Neither calculated nor measured, every value below is a machine-learned model's estimate of what the named method would find. Some random noise has been added.

Checked the ML-estimated hybrid DFT (HSE06) binding energy (positive if they attract) (between neutral defects) for the (Ag_W + P_S) complex in 2H-WS2 and got about 0.43 eV.
Within the ML-estimated DFT (r2SCAN) approximation, the interfacial segregation energy for a-Dy0.6Hf0.4O1.7 on SiGe3(001) with an extra Co atom between lattice sites at the interface (remark: an idealized interface; a learned potential made the glass) takes the value about -1.5 eV.
For a vacancy of C next to Br on C's site in C (Fd-3m), the ML-estimated hybrid DFT (HSE06) E_b (neutral pair from neutral constituents, positive means attraction) is 11.43 eV.
The ML-estimated hybrid DFT (HSE06) prediction for the E_bind (isolated defects minus complex) for neutral defects of a vacancy of O next to Re on La's site in hexagonal La2O3 (P-3m1) is 1.1 eV.
Turning to an extra N atom between lattice sites at the plane of contact between HfMo2 (relaxed from COD 1522747) and Si(001) (remark: an idealized interface), the ML-estimated DFT (r2SCAN) bulk-to-interface transfer energy (dopant energy at the best interface site minus that in the semiconductor) amounts to about -1.48 eV.
The value we adopt for the ML-estimated DFT (r2SCAN) interface segregation energy (referenced to the dopant inside the semiconductor, negative if the best interface site attracts it) of substitutional C at the interface of Ge(001) with an overlayer of GdSi (remark: an idealized interface) is -2.43 eV.
In this work, the association energy (positive means attraction) for neutral pair from neutral constituents for a nearest-neighbor P_Ge–Li_i pair in germanium (Ge) at the ML-estimated hybrid DFT (HSE06) level is 0.5 eV.
We report the ML-estimated hybrid DFT (HSE06) complex binding energy for neutral pair from neutral constituents (> 0 is attractive) for a pair made of bismuth on the silicon site and copper on the germanium site ($\mathrm{Bi_{Si}}$–$\mathrm{Cu_{Ge}}$) in zinc blende Si$_{0.5}$Ge$_{0.5}$ (ordered alloy) as about 1.69 eV.
Our ML-estimated r2SCAN+rVV10 estimate of the relaxed interfacial work of separation for Au(111) bonded to Co-terminated CoSi(111) with 5.0 atoms/nm² of C in between (remark: this method has passed no lab check, and failed one on pairs that react) is 1.9 J m-2.
Applied to Te occupying one Si site sitting between the LaB6 film and the Si(111) surface (remark: an idealized interface), ML-estimated DFT (r2SCAN) gives the segregation energy (final minus initial energy as the dopant leaves the semiconductor interior for the best interface site) as -1.54 eV.
The ML-estimated hybrid DFT (HSE06) result for the binding energy (positive if bound) for neutral defects of Bi on Si's site next to Sr on Ge's site in zinc-blende SiGe (F-43m, an ordered alloy) is 2.0 eV.
We report the ML-estimated hybrid DFT (HSE06) E_bind for neutral pair from neutral constituents (energy cost of separating the pair) for a vacancy–manganese defect pair (v_In–Mn_i) in CuAu-I ordered In0.5Ga0.5As (alloy in an ordered configuration) as 3.3 eV.
